monoclinic YGe₃N₅ (space group #7) (T = 300 K) was studied in ML-r2SCAN, where its median mean free path (MFP) of heat-conducting phonons equals 21.3 nm.
monoclinic CsHICl (space group #6) (T = 300 K) was studied in ML-r2SCAN+rVV10, where its median mean free path (MFP) of heat-conducting phonons equals 6.2 nm.
Within ML-r2SCAN, monoclinic Am₂Co(SO₄)₂(TeO₃)₂ (space group #6) (T = 300 K) is found to have a median mean free path (MFP) of heat-conducting phonons of 14.0 nm.
tetragonal SmOBr (space group #129) (T = 300 K) was studied in ML-r2SCAN+rVV10, where its median mean free path (MFP) of heat-conducting phonons equals 16.3 nm.
Within ML-r2SCAN+U, monoclinic MgTa₂O₆ (space group #15) (T = 300 K) is found to have a median mean free path (MFP) of heat-conducting phonons of 42 nm.
rhombohedral RbYbS₂ (space group #166) (T = 300 K) was studied in ML-r2SCAN, where its median mean free path (MFP) of heat-conducting phonons equals 29.5 nm.
Within ML-r2SCAN, rhombohedral Ag₂ZrWO₆ (space group #146) (T = 300 K) is found to have a median mean free path (MFP) of heat-conducting phonons of 3.55 nm.
rhombohedral SrMnP₂S₈ (space group #148) (T = 300 K) was studied in ML-r2SCAN, where its median mean free path (MFP) of heat-conducting phonons equals 3.03 nm.